Estimated by a model fitted to DFT

At the ML-estimated HSE06 level, the C_O-I_O complex in monoclinic HfO2 shows a charge-neutral pair binding energy of 3.55 eV.